Please note that all values here are machine-learned estimates of the indicated method's results, not actual calculations or measurements. Some random noise has been added.

Surrogate r2SCAN+rVV10 predicts the relaxed work of separation (impurity left on the energetically preferred surface) for Bi(0001) in contact with molybdenum disilicide-type MoSi2(101) across an interface containing an amount of C equivalent to 0.83 ML (remark: this method has passed no lab check, and failed one on pairs that react) to be 0.8 J/m2.
With surrogate HSE06, the neutral complex binding energy for the 1NN complex of Y at a site normally held by Cu with the Cr-on-Cu substitution in cuprite Cu2O is 1.13 eV.
For the segregation energy per atom (most stable interface position minus a position inside the semiconductor) for a substitutional Se atom at the junction of HfRh3 and Si(110) (remark: an idealized interface), the surrogate r2SCAN value is -3.2 eV.
In surrogate r2SCAN+rVV10, the relaxed separation energy per unit area associated with the Be(0001)/rock salt-type KBr(110) interface after the addition of Cl at a dose of 7.2e14 cm^-2 (remark: this method failed a lab check: a work of adhesion's change between two substrates) is about 0.2 J/m2.
In the surrogate r2SCAN description of the TiN(001)/TiSi-ended Mn5Si3-type Ti5Si3(0001) interface with B at 0.43 monolayer coverage (remark: not checked against measurements), the work of separation (relaxed separated slabs minus the joined interface, per unit area, with the impurity on its preferred side) is 1.7 J/m².
The surrogate HSE06 functional places the binding energy (energy released when two neutral defects form a neutral pair) for Ta on the Ge sublattice and an interstitial Hf atom in adjacent positions in the SiGe (F-43m) lattice at about 1.3 eV.
The surrogate HSE06 data give the neutral binding energy (referenced to the two isolated neutral defects, positive if pairing is favoured) for a pair of adjacent defects in GeO2 (P42/mnm) comprising a single Al atom replacing Ge and a single Ag atom replacing Ge as about 0.3 eV.
Result for the 1NN complex of the W_Ce substitutional defect with the Au interstitial in fluorite CeO2, surrogate HSE06 level, pair binding energy (energy of the isolated neutral defects minus that of the neutral pair): about 1.1 eV.
The entry for the first-neighbour pair formed by the P_Si substitutional defect and one Ag atom in place of a host Si atom in SiGe, ordered as zinc blende (the real alloy is random) records the surrogate HSE06 pairing energy (isolated neutral defects minus neutral pair, positive if bound) as 1.09 eV.
Property: interfacial work of separation; system: the Co(0001)/TaN-ended ε-Fe2N-type Ta2N(-12-11) stack with 1/3 ML of P between the layers (remark: this method has passed no lab check, and failed one on pairs that react); surrogate r2SCAN+rVV10 value: about 3.5 J/m2.
The surrogate HSE06 number for the pair binding strength (energy by which the neutral pair lies below its separate neutral constituents) of a complex of the Cr_Si substitutional defect and an interstitial Fe atom at nearest-neighbour separation in Si is 1.9 eV.
For one Cr atom in an interstitial position at the buried interface of LaGe (relaxed from COD 7222537)-covered SiGe(110) (remark: an idealized interface), the bulk-to-interface segregation energy at the surrogate r2SCAN level of theory is -1.2 eV.
The predicted interstitial-to-cluster binding energy for a single Na interstitial attached to a vacancy whose nearest neighbours include one C in Si (Fd-3m) (remark: all defects neutral), using surrogate HSE06, is about 3.3 eV.
